These calculated values have been blurred a little, so none is exact

Compound & Symmetry & Case & Functional & Remark & Result \\
\hline
α-alumina & R-3c, no. 167 & Al-site vacancy neighboring a Zn-for-Al substitution & approximate HSE & Zn_Al–v_Al(0) can rearrange into a lower defect; Zn_Al–v_Al can rearrange into a lower defect; v_Al can rearrange into a lower defect & binding energy (positive if they attract) (between neutral defects) 0.68 eV \\
monoclinic HfO2 & P21/c & Y on Hf's site next to Zr on Hf's site & approximate HSE & the host may rearrange around Y_Hf(+1) & binding energy (positive if they attract) (Y_Hf(+1) + Zr_Hf(0) → Y_Hf–Zr_Hf(+1)) -0.09 eV \\
4H-SiC & P63mc & P on Si's site next to S on C's site & approximate HSE & - & binding energy (positive if they attract) (Fermi level at the conduction band's bottom) 1.26 eV \\
ZrSiO$_4$ (zirconium silicate) & I4$_1$/amd, no. 141 & H interstitial neighboring a Si-site vacancy & approximate HSE & the host may rearrange around v_Si–H_i(0); v_Si(0) can rearrange into a lower defect; the host may rearrange around v_Si(0); v_Si can rearrange into a lower defect & binding energy (positive if they attract) (between neutral defects) 6.06 eV \\
Si (silicon) & - & C interstitial neighboring a N substitutional & approximate HSE & - & binding energy (positive if they attract) (Fermi level at mid-gap) 3.34 eV \\
low quartz (silica) & - & H interstitial neighboring a S-for-O substitution & approximate HSE & - & binding energy (positive if they attract) (Fermi level at the conduction band's bottom) 0.35 eV \\
zinc-blende SiGe & F-43m & B on Si's site next to P on Ge's site, an ordered alloy & approximate HSE & B_Si–P_Ge(0) can rearrange into a lower defect; B_Si(-1) can rearrange into a lower defect & binding energy (positive if they attract) (Fermi level at mid-gap) 0.28 eV \\
InGaZnO$_4$ (IGZO) & P2/m, no. 10 & Si-for-Ga substitution neighboring an Al-for-Ga substitution, ordered alloy phase & approximate HSE & - & binding energy (positive if they attract) (Fermi level at the conduction band's bottom) 0.21 eV \\
cubic Y2O3 & Ia-3 & F on O's site next to Zr on Y's site & approximate HSE & - & binding energy (positive if they attract) (F_O(-1) + Zr_Y(-1) → F_O–Zr_Y(-2)) 0.58 eV \\
ZnO (zinc oxide) & - & Si-for-Zn substitution neighboring a Cu-for-Zn substitution & approximate HSE & - & binding energy (positive if they attract) (Cu_Zn(0) + Si_Zn(+2) → Cu_Zn–Si_Zn(+2)) 0.36 eV \\
2H-tungsten disulfide & - & Re-for-W substitution neighboring a C-for-S substitution & approximate HSE & the donor level of Re_W is probably too deep & binding energy (positive if they attract) (C_S(-1) + Re_W(+1) → C_S–Re_W(0)) 1.14 eV \\
rutile GeO2 & P42/mnm & Si on Ge's site next to a vacancy of Ge & approximate HSE & the host may rearrange around Si_Ge–v_Ge(0); Si_Ge–v_Ge can rearrange into a lower defect; v_Ge(0) can rearrange into a lower defect; the host may rearrange around v_Ge(0); v_Ge can rearrange into a lower defect & binding energy (positive if they attract) (between neutral defects) 0.09 eV \\